- hexagonal Ti₅Si₃ (0001)/rhombohedral Zn₂SiO₄ (21-31): ML-r2SCAN+rVV10 with HSE06 band edges (remark: this method failed a lab check) electron barrier 0.70 eV
- Pm-3m ScAl3(100) on Pna21 MgSiN2(010): ML-r2SCAN+rVV10 with HSE06 band edges (remark: this method failed a lab check) electron barrier 2.49 eV
- tetragonal Mo₂N (001)/monoclinic B₄C (010): ML-r2SCAN+rVV10 with HSE06 band edges (remark: this method failed a lab check) electron barrier 2.40 eV
- cubic Pt (110)/rhombohedral MoS₂ (0001): ML-r2SCAN+rVV10 with HSE06 band edges (remark: this method failed a lab check) electron barrier 0.68 eV